Right, the ML-estimated volume per atom of Cs6Ge2S7 is 34.8 Å³.

Right, the ML-estimated volume per atom of KSrIn3P4 is 25.5 Å³.

Right, the ML-estimated volume per atom of Sr5Bi3 is 38.6 Å³.

Right, the ML-estimated volume per atom of NaRbAsF5O is 15.47 Å³.

Right, the ML-estimated volume per atom of InSeCl is 27.5 Å³.

Right, the ML-estimated volume per atom of Os4B5 is 9.96 Å³.

Right, the ML-estimated volume per atom of CsAsOF4 is 17.88 Å³.

Right, the ML-estimated volume per atom of Lu2Ga17 is 18.03 Å³.